Dy4SiAsS2 (#119) / ML-GGA-PBEsol / B0: 89 GPa
Fr2BiH (#107) / ML-HSE06 / predicted bandgap: 0.80 eV
MnZrO4 (01-1) surface (#2), from the bulk band edges / ML-r²SCAN / E_vac − E_VBM: 7.12 eV
amorphous Zr71Ti29 oxide / ML-r2SCAN+rVV10 (remark: a learned potential made the glass) / ρ: 5.11 g/cm3
LaNiAl (Pnma) / ML-r²SCAN / plasma energy ħω_p: 2.40 eV
ZnZrO3 (#7) / ML-r²SCAN / predicted bandgap: 3.77 eV
In0.125Al0.375Ga0.5P–GaAs1−xSbx (x = 0.25) heterointerface on AlAs0.4375P0.5625(001) / ML-HSE06 + SOC (remark: this method failed a lab check) / CBM of the second layer relative to the first layer: 0.07 eV
NiAg5Al2 (P4/mmm), neutral Ni vacancy, Ni-rich / ML-r²SCAN / formation enthalpy: 0.81 eV
GaN covered by a-Zr0.7Sm0.3O1.13N0.48 / ML-r2SCAN with hybrid band edges (remark: a learned potential made the glass; this method failed a lab check; 4f levels left out) / conduction band offset (CBO, the insulator relative to the semiconductor): 0.84 eV
Cr (Im-3m), dilute Y solute / ML-r²SCAN / solution enthalpy referenced to the pure solute element: 3.23 eV
InxGa1−xAs (x = 0.5625)–AlP heterointerface on GaAs(001) / ML-HSE06 + SOC (remark: this method failed a lab check) / CBM of the second layer relative to the first layer: 0.10 eV
Zr3Ga2Ni12Sb3P (P4/mmm), (113) surface / ML-r2SCAN+rVV10 / surface energy per unit area: 1.68 J m⁻²
Si0.3125Ge0.625Sn0.0625–ZnxCd1−xS (x = 0.375) heterointerface on Si(110) / ML-HSE06 + SOC (remark: this method failed a lab check) / VBM of the first layer relative to the second layer: 1.95 eV
amorphous SiO2/HfO2 with an oxide layer of 75% Ag and 25% Pb / ML-r²SCAN (remark: a learned potential made the glass; this method failed a lab check; the HfO2 is largely crystalline) / ΔVth: -0.928 V
Mg4Ni2Sn5 (#10) / ML-r²SCAN / plasma energy ħω_p: 5.75 eV
glassy W13.2Pb12.6Hf7.3O66.9 / ML-r²SCAN (remark: a learned potential made the glass) / static k value: 16.7
6H-SiC(0001) contacted by InBi / ML-r²SCAN / interfacial energy γ: 1.80 J m⁻²
CoCl2·4H2O (P21/c), Cl migration by the vacancy mechanism, charge: 2, path: the easiest / ML-r2SCAN on a learned potential's paths / migration energy ΔEm: 0.93 eV
NiPd2Sn6 (#164) / ML-r2SCAN, quasi-harmonic to first order / mean linear thermal expansion coefficient at 300 K from r2SCAN: 14.8 ×10⁻⁶ K⁻¹
NbN(001)–Pb(001) interface / ML-r2SCAN+rVV10 (remark: this method failed a lab check) / W_sep: 0.97 J m⁻²
bcc Nb, Fe at infinite dilution / ML-r²SCAN / solution enthalpy referenced to the pure solute element: 0.38 eV
PbSnTe2 (R3m), N on Te's site / ML-HSE06 (remark: further charges may be stable) / acceptor level (0/−1) above Ev: 0.00 eV
Ra3AlN3 (#62), temperature: 300 / ML-r²SCAN / Tr(κL)/3 of the isotopically pure material at 300 K (BTE, r2SCAN functional): 1.13 W/m·K
InxGa1−xSb (x = 0.1875)–In0.125Al0.875As0.4375Sb0.5625 heterointerface on InAs0.6875Sb0.3125(001) / ML-HSE06 + SOC (remark: this method failed a lab check) / CBM of the second layer relative to the first layer: 0.41 eV
glassy germanium-antimony-tellurium-selenium (25 at.% Ge, 17 at.% Sb, 30 at.% Te and 28 at.% Se) / ML-HSE06 (remark: a learned potential made the glass) / predicted band gap excluding tail states: 1.53 eV
InGaAs2(110) contacted by Ru / ML-r²SCAN / interfacial energy γ: 1.21 J m⁻²
diamond-type C(001)–Pt(111) interface / ML-r2SCAN+rVV10 (remark: this method failed a lab check) / W_sep: 3.84 J m⁻²
Gd10Bi8O3 (#191) / ML-r²SCAN / plasma energy ħω_p: 1.33 eV
CsNdS2 (#166) / ML-r²SCAN / E_f: -2.12 eV per atom
tetragonal Ga2Te5(121) covered by rhombohedral BaB2O4(11-20) / ML-r2SCAN+rVV10 (remark: this method failed a lab check) / W_sep: 0.66 J m⁻²
MoS2 monolayer on a NbC(100) electrode / ML-r2SCAN+rVV10 / work of separation without relaxation: 0.73 J m⁻²
S5MnBi6 (#71) / ML-r²SCAN / plasma energy ħω_p: 3.52 eV